Surrogate-model predictions

crystal; symmetry; case; theory; remark; result
wurtzite AlN; -; W_Al-Li_i complex; surrogate HSE06; shallow levels aren't counted; location of ε(+1/0) above the valence band edge 4.03 eV
SiC; P63mc; Ba migration by the vacancy mechanism, 4H, on C's site, paired with a vacancy of C, charge +2; ML-r2SCAN; -; migration energy 5.65 eV
monoclinic ZrO2; -; nearest-neighbor pair of silicon in place of one oxygen atom and scandium on the zirconium site; ML-estimated HSE06; shallow levels aren't counted; +3/+1 level relative to the VBM 3.07 eV
anatase (TiO2); -; nearest-neighbor pair of a vacancy on the Ti site and a vacant Ti site; surrogate HSE06; -; binding energy for E_F pinned at the conduction band's bottom -0.94 eV
bixbyite In2O3; Ia-3; Ni occupying one In site as a nearest neighbour of the Fe_i defect; ML-estimated HSE06; shallow levels aren't counted; location of ε(+3/+2) above the valence band edge 0.4 eV
zinc-blende CdTe; F-43m; one C atom in place of a host Te atom and one Ga atom in place of a host Te atom on neighbouring sites; ML-estimated HSE06; shallow levels aren't counted; -1/-3 ionization level above the VBM 1.02 eV
diamond cubic Si; Fd-3m; P_Si-K_i complex; ML-estimated HSE06; shallow levels aren't counted; transition level above valence band (+2/0) 0.88 eV
argutite (GeO2); -; Ga_Ge substitution next to interstitial cobalt; surrogate HSE06; -; complex binding energy, Ga_Ge(-1) + Co_i(+2) → Ga_Ge–Co_i(+1) 1.07 eV
fluorite CeO2; -; 1NN complex of substitutional Ti on the Ce site with the Si_Ce substitutional defect; estimated HSE06; shallow levels aren't counted; 0/-1 thermodynamic level (from VBM) 3.23 eV
ZrSiO4; I41/amd; Ag interstitial [+2], zircon-type; surrogate HSE06; -; rate-limiting migration barrier 0.27 eV
hexagonal La2O3; P-3m1; phosphorus replacing an oxygen atom next to tin at a lanthanum site; ML-estimated HSE06; shallow levels aren't counted; (+4/+2) level measured from the valence band maximum 2.38 eV
ZnO; -; Mn_Zn bound to a nearest-neighbour Zn vacancy, q = -2, wurtzite; surrogate r2SCAN; -; migration barrier 1.07 eV
zinc-blende InP; -; C substituting for P complexed with interstitial vanadium; surrogate HSE06 hybrid DFT; -; binding energy (positive if they attract) (C_P(-1) + vanadium_i(+2) → C_P–vanadium_i(+1)) 1.05 eV
β-Si3N4; -; Zr on the Si sublattice in the first coordination shell of Fe at an interstitial site; ML-HSE06; shallow levels aren't counted; ε(+3/+2) referenced to the valence band edge 0 eV
ZnSe; F-43m; Ta_Zn bound to a nearest-neighbour Zn vacancy in charge state +1, zinc-blende; ML-estimated r2SCAN; -; migration barrier 1.74 eV
β-Ga2O3; -; Sb_int(+1); ML-estimated r2SCAN; -; hopping barrier for long-range diffusion 0.51 eV
zircon-type HfSiO4; -; substitutional B on the Hf site in the first coordination shell of a single In atom replacing Si; ML-predicted HSE06; -; binding energy of the neutral pair 1.8 eV
monoclinic HfO2; -; nearest-neighbor pair of S on the O site and substitutional Fe on the Hf sublattice; ML-estimated HSE06; shallow levels aren't counted; CBM-referenced depth of ε(+7/+5) 5.38 eV
c-BN; -; single N atom replacing B and the Mo-on-B substitution side by side; ML-predicted HSE06; shallow levels aren't counted; ε(+2/+1) − E_V 1.89 eV
diamond-cubic Ge; Fd-3m; Al on Ge's site next to Ta on Ge's site; surrogate HSE06; -; fixed-charge binding energy for Al_Ge(-1) + Ta_Ge(+1) → Al_Ge–Ta_Ge(0) 0.34 eV
diamond; -; H on C's site next to Mg on C's site; estimated HSE06; -; energy lowering upon pairing, H_C(-1) + Mg_C(0) → H_C–Mg_C(-1) 4.58 eV
α-quartz SiO2; P3221; complex of phosphorus in place of one silicon atom and a Li_i interstitial; estimated HSE06; -; binding energy, neutral complex from neutral partners 3.88 eV
Hf0.5Zr0.5O2 in hafnia's polar orthorhombic form, with Hf and Zr in alternate (001) planes; -; Hf-on-O substitution immediately neighbouring one Sr atom in place of a host Hf atom; surrogate HSE06; -; pair binding energy (Hf_O(+2) + Sr_Hf(-2) → Hf_O–Sr_Hf(0)) 1.55 eV
rock-salt MgO; -; complex of Ag substituting for Mg and Y at a Mg site; ML-predicted HSE06; -; binding energy (positive if they attract) (Ag_Mg(+1) + Y_Mg(+1) → Ag_Mg–Y_Mg(+2)) -0.28 eV